Estimates for ideal, clean interfaces

Task: estimate the ML-estimated r²SCAN+rVV10 result for the DyH$_2$ (111)/ScB$_2$ (10$\bar{1}$1) interface.
Answer: work of separation per unit area 1.96 J/m2

Q: What does ML-estimated r²SCAN+rVV10 give for the TiC (100)/CuInTe$_2$ (001) interface (remark: this method failed a lab check: work of separation)?
A: The work of separation per unit area is 0.97 J/m2.

Q: What does ML-estimated r²SCAN+rVV10 give for the Co$_2$FeGa (111)/TiSi$_2$ (001) [Fddd] interface?
A: The work of separation per unit area is 4.48 J/m2.

Q: What does ML-estimated r²SCAN+rVV10 give for the HfW$_2$ (100)/NbPd$_3$ (001) interface?
A: The work of separation per unit area is 5.39 J/m2.

Q: What does ML-estimated r²SCAN+rVV10 give for a TiAl (101)/orthorhombic perovskite-structured SrSnO$_3$ (001) stack (remark: this method failed a lab check: a work of adhesion's change between two substrates)?
A: The interface separation energy is 3.38 J/m2.

Q: What does ML-estimated r²SCAN+rVV10 give for P6/mmm NdGa2(0001) on P63/m Nb3Te4(10-10)?
A: The work of separation per unit area is 1.8 J/m2.

Q: What does ML-estimated r²SCAN+rVV10 give for the In (101)/Zr (10$\bar{1}$0) interface?
A: The work of separation per unit area is 2.52 J/m2.

Q: What does ML-estimated r²SCAN+rVV10 give for the CoSi$_2$ (110)/TaN (10$\bar{1}$0) [P$\bar{6}$2m] interface?
A: The work of separation per unit area is 3.68 J/m2.

Q: What does ML-estimated r²SCAN+rVV10 give for the Co$_2$MnSn (111)/TaON (100) interface (remark: this method failed a lab check: work of separation)?
A: The work of separation per unit area is 2.1 J/m2.

Q: What does ML-estimated r²SCAN+rVV10 give for the CaZnF$_4$ (101)/monoclinic BiVO$_4$ (110) interface?
A: The work of separation per unit area is 1.23 J/m2.

Task: estimate the ML-estimated r²SCAN+rVV10 result for a Ba (110)/Mo-terminated A15-structured Mo$_3$Si (001) stack (remark: this method has passed no lab check, and failed one on pairs that react).
Answer: interface separation energy 1.95 J/m2

Q: What does ML-estimated r²SCAN+rVV10 give for the Pt$_6$Si$_5$ (001)/TiH$_2$ (112) interface?
A: The work of separation per unit area is 2.53 J/m2.

Q: What does ML-estimated r²SCAN+rVV10 give for the SrTiO$_3$ (100)/K$_2$Pt (111) interface?
A: The work of separation per unit area is 0.66 J/m2.

Q: What does ML-estimated r²SCAN+rVV10 give for the HfSe$_2$ (0001)/Rb$_2$TeCl$_6$ (111) interface?
A: The work of separation per unit area is 0.23 J/m2.

Task: estimate the ML-estimated r²SCAN+rVV10 result for the MoGe$_2$ (101)/Pb (100) interface.
Answer: work of separation per unit area 1.65 J/m2

Task: estimate the ML-estimated r²SCAN+rVV10 result for the IrAs$_3$ (110)/BaGeO$_3$ (001) interface.
Answer: work of separation per unit area 0.72 J/m2

Q: What does ML-estimated r²SCAN+rVV10 give for the Ba$_3$Nb$_2$O$_8$ (0001)/6H SiC (0001)A interface?
A: The work of separation per unit area is 2.29 J/m2.

Q: What does ML-estimated r²SCAN+rVV10 give for C2/m Ni3Sn4(20-1) on Cmcm TiSi2(021)?
A: The work of separation per unit area is 2.67 J/m2.

Q: What does ML-estimated r²SCAN+rVV10 give for the KErTe$_2$ (10$\bar{1}$4)/Si$_2$N$_2$O (010) interface?
A: The work of separation per unit area is 1.59 J/m2.

Q: What does ML-estimated r²SCAN+rVV10 give for the MoSe$_2$ (0001)/BaPdS$_2$ (010) interface?
A: The work of separation per unit area is 0.43 J/m2.

Task: estimate the ML-estimated r²SCAN+rVV10 result for the PdAs$_2$ (110)/VB (010) interface.
Answer: work of separation per unit area 3.58 J/m2

Task: estimate the ML-estimated r²SCAN+rVV10 result for the Zr$_9$S$_2$ (101)/Li (110) interface.
Answer: work of separation per unit area 1.77 J/m2

Q: What does ML-estimated r²SCAN+rVV10 give for the Ti$_2$AlC (0001)/ZrSe$_3$ (001) interface (remark: this method failed a lab check: work of separation)?
A: The work of separation per unit area is 3.13 J/m2.

Q: What does ML-estimated r²SCAN+rVV10 give for Fm-3m Rh(100) on P4mm PbTiO3(100) (remark: this method failed a lab check: work of separation)?
A: The work of separation per unit area is 1.82 J/m2.

Q: What does ML-estimated r²SCAN+rVV10 give for Im-3m Na(110) on Pmmn Cu3Ge(001)?
A: The work of separation per unit area is 1.29 J/m2.

Task: estimate the ML-estimated r²SCAN+rVV10 result for the ScF$_3$ (110)/orthorhombic SrZrO$_3$ (001) interface.
Answer: work of separation per unit area 2.23 J/m2

Q: What does ML-estimated r²SCAN+rVV10 give for the PtSe$_2$ (0001)/BaMoO$_3$ (111) interface?
A: The work of separation per unit area is 1.71 J/m2.

Q: What does ML-estimated r²SCAN+rVV10 give for the Mo (100)/Pt$_2$Ge (10$\bar{1}$1) interface?
A: The work of separation per unit area is 4.45 J/m2.

Q: What does ML-estimated r²SCAN+rVV10 give for the CaUO$_4$ (01$\bar{1}$2)/KF (100) interface?
A: The work of separation per unit area is 0.26 J/m2.

Task: estimate the ML-estimated r²SCAN+rVV10 result for I4/mcm Mo5Ge3(110) on P3221 SiO2(01-11) (remark: this method failed a lab check: work of separation).
Answer: work of separation per unit area 2.04 J/m2

Q: What does ML-estimated r²SCAN+rVV10 give for the Ba$_5$Ta$_4$O$_{15}$ (0001)/CdBr$_2$ (0001) interface?
A: The work of separation per unit area is 0.26 J/m2.

Q: What does ML-estimated r²SCAN+rVV10 give for the Pt$_2$Si (101)/PdGa (111) interface?
A: The work of separation per unit area is 3.15 J/m2.